Estimates from a network trained on simulations for known or invented materials (not calculations)

When FrMnAlH5 (Cmmm) is calculated with ML-hybrid DFT (HSE06), the electronic contribution to the dielectric constant is 4.24.
We ran ML-DFT (r2SCAN) on Al<sub>2</sub>SeS<sub>2</sub> (Cm) and found that its ε<sub>∞</sub> (r2SCAN) is 4.76.
We ran ML-hybrid DFT (HSE06) on Ag2NdBS4 (#150) and found that its electronic contribution to the dielectric constant is 6.43.
When La<sub>2</sub>Mo<sub>2</sub>W<sub>3</sub>N<sub>12</sub> (Fddd) is calculated with ML-DFT (r2SCAN), the electronic contribution to the dielectric constant is 8.3.
When CsNbO3 (P21/c) is calculated with ML-DFT (r2SCAN), the electronic contribution to the dielectric constant is 3.46.
When LaSnF<sub>7</sub> (P2<sub>1</sub>/c) is calculated with ML-DFT (r2SCAN), the electronic contribution to the dielectric constant is 2.17.
When Ba<sub>2</sub>SrSi<sub>2</sub>Se<sub>7</sub> (I4/mmm) is calculated with ML-DFT (r2SCAN), the electronic contribution to the dielectric constant is 5.58.
We ran ML-hybrid DFT (HSE06) on Ba(AsF<sub>6</sub>)F (P-1) and found that its electronic contribution to the dielectric constant is 2.12.
We ran ML-hybrid DFT (HSE06) on CaSeF<sub>6</sub> (R-3) and found that its electronic contribution to the dielectric constant is 2.25.
We ran ML-hybrid DFT (HSE06) on BiRhTeO<sub>6</sub> (P-31c) and found that its electronic contribution to the dielectric constant is 5.29.
When LuZn3Hf3F21 (Cmc21) is calculated with ML-PBE0, the electronic contribution to the dielectric constant is 2.04.
We ran ML-DFT (r2SCAN) on Zn<sub>2</sub>GaO<sub>2</sub>As (Cmc2<sub>1</sub>) and found that its ε<sub>∞</sub> (r2SCAN) is 6.54.